According to ML-DFT-PBEsol, Na2La3Zr4AgTe10 [P4/nmm] has a K0 of 55 GPa.

According to ML-r²SCAN+rVV10, GdSeI [Pmmn] has a hole effective mass mh* of 0.87 m0.

At the ML-DFT-r2SCAN level, a dilute solid solution of scandium in body-centered cubic Nb shows a solution enthalpy referenced to the pure solute element of 0.56 eV.

At the ML model of a dielectric-dependent hybrid + SOC level, the junction between Ba0.5Sr0.5TiO3 and LaSc0.25Y0.75O3, (001) orientation, at the in-plane lattice constant of PrScO3 (remark: this method failed a lab check) shows a valence band lineup (first layer measured from the second layer) of 0.44 eV.

According to ML-r²SCAN+rVV10 with HSE06 band edges, the CoSi2 (111)–PbI2 monolayer interface (remark: this method failed a lab check) has a φBn of 0.74 eV.

At the ML-r²SCAN+rVV10 level, a (001)-oriented surface of Sr2HgSe2 [P4/nmm] shows a VBM depth below vacuum of 5.09 eV.

According to ML-DFT-r2SCAN, Zr2Pd2SnGe [Pm] has an elastic shear modulus of 60 GPa.

At the ML-DFT-r2SCAN level, a neutral Th vacancy in ThCo2Ni3 [Cmmm] (Th-rich) shows a formation energy E_f of 4.39 eV.

At the ML-r²SCAN with hybrid band edges level, an Al0.8Sc0.2O1.5 gate dielectric on WSe2 monolayer (remark: a learned potential made the glass; this method failed a lab check) shows an electron injection barrier of 1.62 eV.

According to ML-r²SCAN+U+rVV10, a (001)-oriented surface of AlCo(OH)3 [P2_12_12_1] has a VBM depth below vacuum of 4.46 eV.

At the ML-DFT-r2SCAN level, CaPtSi4 [P21/m] shows a predicted electronic band gap of 0.00 eV.

According to ML-DFT-r2SCAN, a (111)-oriented surface of Co2VBGe2 [Cmcm] has an E_vac − EF of 4.70 eV.

At the ML-r²SCAN+rVV10 with HSE06 band edges level, Sn (100) on top of rhombohedral trifluoride-type AlF3 (10−10) shows a φBn of 1.94 eV.

At the ML-r²SCAN+rVV10 level, P-3m1 SrMg2Sb2(0001) on P42/mnm TiO2(101), fit 3 (remark: this method failed a lab check) shows an interface separation energy of 0.90 J/m^2.

At the ML-DFT-r2SCAN level, KMn2Sb4Pt21Au2 [C2/m] shows a predicted electronic band gap of 0.00 eV.

According to ML-DFT-PBEsol, HfV4O12 [P-1] has an enthalpy of formation of -2.55 eV/atom.

At the ML-r²SCAN+rVV10 level, Ir(111) on Ta3N5(011) (pseudobrookite structure) (remark: this method failed a lab check) shows a work of interfacial separation per unit area of 1.88 J/m^2.

At the ML-DFT-r2SCAN level, La6MgAg5 [Immm] shows an enthalpy of formation of -0.22 eV/atom.

According to ML-r²SCAN+rVV10, GaCl3 [P21/c] (remark: without LO-TO splitting) has a maximum zone-center phonon frequency (no LO-TO splitting) of 420 cm-1.

At the ML-DFT-r2SCAN level, the (111) surface of YbNi2 [Fd-3m] shows a surface formation energy of 1.57 J/m^2.

According to ML-DFT-r2SCAN, Zr2AuRh [P4/mmm] has a Drude plasma energy ħΩ_p of 5.57 eV.

According to ML-r²SCAN+rVV10, Li2Mg3PaSe6 [R3] has a predicted electronic band gap of 0.85 eV.

According to ML-HSE06 + SOC, the junction between AlAs and Al0.0625Ga0.9375As, (001) orientation, at the in-plane lattice constant of Al0.375Ga0.625As (remark: this method failed a lab check) has a conduction band lineup (second layer measured from the first layer) of -0.06 eV.

According to ML-DFT-r2SCAN, the (11-2) surface of Ba2Pd(AsO4)2 [C2/m] has a surface formation energy of 0.55 J/m^2.